Predictions of a model fitted to DFT for materials that may not exist:

With ML-r2SCAN+rVV10, we obtain for the (11-20) surface of Na6BiLa2 (space group P-3m1) a γ<sub>surf</sub> of 0.39 J/m^2.
With ML-r2SCAN+rVV10, we obtain for AlRuSbS<sub>2</sub> (space group Pca2<sub>1</sub>) an electron effective mass of 0.89 m₀.